Surrogate-model predictions

formula	system	theory	remark	E(+2/+1) - E$_{VBM}$ [eV]
4H-CSi	Ti at the C position adjacent to O in an interstitial position	estimated HSE06	shallow levels aren't counted	0.84